Estimated by a model fitted to DFT

crystal; functional; remark; interfacial work of separation [J/m²]
CuGaSe2(110)/trigonal Pr2O3(0001); ML-predicted r²SCAN+rVV10; -; 0.85
Cmcm YSi(010) on R-3m CuAlO2(01-12); ML-predicted r²SCAN+rVV10; this method failed a lab check: work of separation; 1.16
ScAl3(111)/Ru(10-11); ML-predicted r²SCAN+rVV10; -; 4.75
LaPb3(111)/PtIn2(111); ML-predicted r²SCAN+rVV10; -; 1.27
P21/m Nb2Se3(10-1) on I4/mmm Bi2O2Se(103); ML-predicted r²SCAN+rVV10; this method failed a lab check: work of separation; 0.54
Pt3Ge2(100)/W5Si3(110); ML-predicted r²SCAN+rVV10; -; 4.24
BaAg2(011)/AuSn4(010); ML-predicted r²SCAN+rVV10; -; 1.14
HoN(100)/K2PdCl4(001); ML-predicted r²SCAN+rVV10; -; 0.48